Machine-learning estimates, not calculations

## monoclinic ZrO2 in P21/c, Ca on Zr's site next to K on Zr's site
ML-predicted HSE06 hybrid DFT results
binding energy of the complex for neutral pair from neutral constituents (> 0 is attractive): 1.45 eV

## 2H-AlN, nitrogen monovacancy next to a substitutional iron impurity at the aluminum site
ML-estimated HSE06 hybrid DFT results
remark: shallow levels aren't counted
trap depth E_c − E_t (−/2−): 0.53 eV

## beta-Si3N4, oxygen in an interstitial position next to a substitutional phosphorus impurity at the nitrogen site
ML-HSE06 hybrid DFT results
remark: shallow levels aren't counted
trap level E_t − E_v (2+/+): 1.02 eV

## 4H-SiC in P63mc, No. 186, sodium in an interstitial position next to a substitutional vanadium impurity at the silicon site
ML-predicted HSE06 hybrid DFT results
binding energy of the complex for vanadium_Si^- + Na_i^+ ⇌ (vanadium_Si-Na_i)^0 (> 0 is attractive): 0.92 eV

## baddeleyite-type HfO2, sodium in an interstitial position next to nitrogen in an interstitial position
estimated HSE06 hybrid DFT results
remark: shallow levels aren't counted
trap depth E_c − E_t (3+/2+): 3.89 eV

## alpha-Al2O3 in R-3c, No. 167, nickel in an interstitial position next to an oxygen monovacancy
ML-HSE06 hybrid DFT results
remark: shallow levels aren't counted
trap depth E_c − E_t (4+/3+): 6.26 eV